ML-r2SCAN+rVV10 shifted to the HSE06 gap predicts that LaYNBr<sub>3</sub> (space group C2/m) has a maximum theoretical PV efficiency for a 0.5-micrometer-thick absorber (direct absorption only) of 1.0 %.

ML-r2SCAN+rVV10 shifted to the HSE06 gap gives Tl<sub>2</sub>BaSnS<sub>4</sub> (space group I-42m) a maximum theoretical PV efficiency for a 0.5-micrometer-thick absorber (direct absorption only) of 7.1 %.

ML-r2SCAN shifted to the HSE06 gap gives AgTlTcF<sub>6</sub> (space group P-31c) a maximum theoretical PV efficiency for a 0.5-micrometer-thick absorber (direct absorption only) of 0.0 %.

ML-r2SCAN+rVV10 shifted to the HSE06 gap gives Cs<sub>6</sub>Nb<sub>4</sub>Se<sub>25</sub> (space group C2/c) a maximum theoretical PV efficiency for a 0.5-micrometer-thick absorber (direct absorption only) of 19.8 %.

ML-r2SCAN+rVV10 shifted to the HSE06 gap gives C<sub>9</sub>H<sub>17</sub>SbO<sub>3</sub> (space group P2<sub>1</sub>) a maximum theoretical PV efficiency for a 0.5-micrometer-thick absorber (direct absorption only) of 0.0 %.

ML-r2SCAN+rVV10 shifted to the HSE06 gap gives K<sub>3</sub>P<sub>2</sub>OBr<sub>10</sub> (space group Cmc2<sub>1</sub>) a maximum theoretical PV efficiency for a 0.5-micrometer-thick absorber (direct absorption only) of 14.5 %.

ML-r2SCAN shifted to the HSE06 gap predicts that CuHNbO4 (space group R-3) has a maximum theoretical PV efficiency for a 0.5-micrometer-thick absorber (direct absorption only) of 0.0 %.

ML-r2SCAN shifted to the HSE06 gap predicts that MoSi<sub>2</sub>N<sub>4</sub> (space group R3m) has a maximum theoretical PV efficiency for a 0.5-micrometer-thick absorber (direct absorption only) of 5.6 %.

ML-r2SCAN shifted to the HSE06 gap predicts that HgSrH3Br (space group P3m1) has a maximum theoretical PV efficiency for a 0.5-micrometer-thick absorber (direct absorption only) of 0.4 %.

ML-r2SCAN shifted to the HSE06 gap predicts that elpasolite Rb<sub>2</sub>NaGdF<sub>6</sub> has a maximum theoretical PV efficiency for a 0.5-micrometer-thick absorber (direct absorption only) of 0.0 %.

ML-r2SCAN+rVV10 shifted to the HSE06 gap gives Ca<sub>3</sub>InP<sub>3</sub> (space group Pnma) a maximum theoretical PV efficiency for a 0.5-micrometer-thick absorber (direct absorption only) of 19.6 %.

ML-r2SCAN+rVV10 shifted to the HSE06 gap gives K2MgTe2 (space group Cmc21) a maximum theoretical PV efficiency for a 0.5-micrometer-thick absorber (direct absorption only) of 4.3 %.